Output of a DFT surrogate for materials that may not exist (not calculations):

formula & symmetry & theory & E_form [eV/atom] \\
\hline
Ba3Rh4Si16 & I4/mmm & ML-DFT-r2SCAN & -0.4 \\
BaTl2Ga2W2O11 & P-1 & ML-DFT-r2SCAN & -2.2 \\